ML estimates for possibly hypothetical materials (not calculations)

1. Co1 Ni9 Sb3 [No. 123], interchange of one Ni atom and one Co atom, charge: 0: ML-r2SCAN energy required to interchange two atoms on nearby lattice sites 0.08 eV
2. Cs1 O6 Ta1 Te1 [No. 91]: ML-HSE06 electronic contribution to the dielectric constant 3.71
3. rhombohedral Bi<sub>3</sub>Se<sub>4</sub>(0001) deposited on InSe(0001) (P6<sub>3</sub>/mmc), lattice match 2: ML-r2SCAN+rVV10 with HSE06 band edges (remark: this method failed a lab check) Φ<sub>Bn</sub> 0.14 eV
4. Nb2 O5 [No. 62]: ML-HSE06 estimated VBM–CBM gap 4.04 eV